Surrogate-model predictions

monoclinic HfO2 (space group P21/c), P on Hf's site next to Ta on Hf's site / ML-HSE06 / binding energy (positive if they attract) (between neutral defects): 1.15 eV
4H-SiC (space group P63mc), N on Si's site next to S on C's site / ML-estimated HSE06 / binding energy (positive if they attract) (between neutral defects): 3.06 eV